Predictions of a model fitted to DFT for known or invented materials (not calculations):

With ML-r2SCAN, we obtain for B4Ge3O12 in P1 (at 300 K) a lattice thermal conductivity in 100 nm grains of 2.99 W/(m K).
With ML-r2SCAN, we obtain for ZnCr4Ge4Ru in I4/m a Poisson ratio of 0.230.